Estimates, from a fitted model

# ML-estimated band gap E_g [electronvolts]; ML-estimated formation energy [eV/atom]; ML-estimated bulk modulus K [GPa]; ML-estimated volume per atom [Å³/atom]; ML-estimated thermal conductivity λ [W/(m K)]
YbZn0.1Mg1.9Bi2 is 0.23, -0.60, 38.4, 29, 2.37
Ba1.8Sr0.2YInTe5 is 1.3, -1.47, 31.8, 36, 0.63
Ba4ZrCuRuO9 is 1.2, -2.67, 113, 15.2, 1.48
Co2TaH7O8 is 3.1, -1.47, 65, 8.5, 1.81
Nd1.85La0.15Zr2O7 is 4.9, -3.82, 165, 13.9, 1.77
EuErCuSe3 (Pnma) is 1.7, -1.74, 51, 24, 1.20
LiMgPSe4 is 2.4, -0.84, 30.8, 24, 1.65
MnH2SeO5 is 3.0, -1.24, 37.6, 11.1, 1.68
CuGeO2.09S0.91 is 2.4, -1.14, 36.8, 15.5, 3.14
CaCl0.12F1.88 is 9.9, -4.15, 80, 13.9, 4.17
LiGaSeS (Cc, monoclinic) is 3.6, -1.14, 47.2, 21, 5.00
Sr3MnNiO6 is 2.0, -2.53, 133, 13.0, 1.84
Co2Se3 is 0.32, -0.37, 91, 16.5, 2.59
Ge0.05Sn0.95O2 is 3.8, -1.98, 213, 11.7, 49.3
SiTeSeS3 is 1.8, -0.35, 18.3, 26, 1.34
Eu(GaO2)2 is 2.7, -2.62, 93, 14.2, 4.13
SnS0.12Se1.88 is 1.2, -0.43, 32.8, 26, 3.47
Mn0.96Cd0.04Zn2O4 is 2.0, -1.84, 172, 10.6, 3.01
Ba2MgS5 is 2.7, -1.69, 41.1, 26, 1.14
Na2Mg0.9Ca0.1Cl4 is 7.4, -2.19, 26.3, 23, 1.65
In4ICl3O4 (P4/nmm, tetragonal) is 3.1, -1.60, 36.7, 21, 2.93
CuGa0.8In0.2Se2 is 1.5, -0.56, 64, 22, 3.43
PrN5Si2.7Sn0.3 (P212121, orthorhombic) is 3.9, -1.34, 165, 12.1, 5.6
Cu1.222Al5.187Te3.0364S4.5546 is 2.5, -0.95, 48.3, 24, 2.01
Y6ZnH6N5Cl11 is 4.3, -1.81, 35.4, 18.1, 1.75
Sn0.99Na0.01S is 1.1, -0.53, 35.3, 25, 1.41
GaAs0.35Sb0.65 is 0.71, -0.28, 63, 26, 11.9
K4As3S14 is 2.4, -0.60, 14.4, 26, 1.33
Tl2Cu2SnSe4 (Ibam, orthorhombic) is 1.0, -0.35, 32.4, 25, 0.63
Sr3OsCl2O5 (Cmcm, orthorhombic) is 1.3, -2.46, 65, 17.3, 1.68
HgO0.2S0.8 is 1.8, -0.30, 34.0, 23, 0.67
Ag3Cr2P3S12 (P21/c, monoclinic) is 1.4, -0.49, 31.0, 21, 0.89